Surrogate-model predictions for real and hypothetical materials (not first-principles results).

Formula; Symmetry; Case; Functional; Remark; Result
VZnAl2; I-4m2, no. 119; neutral vanadium vacancy (Vac(V)), V-rich conditions; ML-r2SCAN meta-GGA; -; defect formation energy 1.87 eV
Rb4PdP2Se8; P21/c, no. 14; -; ML-HSE06 hybrid DFT; -; predicted band gap 2.34 eV
Co2MgF8; R-3m, no. 166; -; ML-r2SCAN meta-GGA; -; predicted band gap 1.37 eV
copper(II) sulfide (0001) [P63/mmc] on vanadium pentoxide (001) [P21/m]; -; -; ML-r2SCAN+rVV10 with HSE06 band edges; this method failed a lab check; electron barrier 0.36 eV
BiBa2VO6; Pnma; -; ML-HSE06 hybrid DFT; -; electronic permittivity 3.69
Sr2Mo2O7; R3m, no. 160; -; ML-r2SCAN meta-GGA; -; energy of formation -2.62 eV/atom
CsY2In4CuS7; Imma, no. 74; (103) slab; an ML model of the study of adsorption in HSE06+D4 (starting from r2SCAN+rVV10's structures); -; adsorption energy of CO by HSE06+D4 -0.65 eV
SrSn0.75Ti0.25O3/NaSbO3 on KNbO3(001); -; -; an ML model of a dielectric-dependent hybrid + spin-orbit coupling; this method failed a lab check; hole barrier from the first layer into the second 0.21 eV
NaCaPbGaSe4; Imma, no. 74; (110) slab; ML-r2SCAN meta-GGA; -; ionization energy 4.83 eV
Si4ZnN5; R-3m, no. 166; (10-110) slab; ML-RPBE; -; adsorption energy of OH by RPBE -1.23 eV
Li2Mn2GaS5; C2, no. 5; (10-1) slab; ML-r2SCAN meta-GGA; -; surface energy 0.50 J/m2
Zr5Si3/3C-SiC(001) contact; -; -; ML-r2SCAN meta-GGA; -; interface energy 1.99 J/m²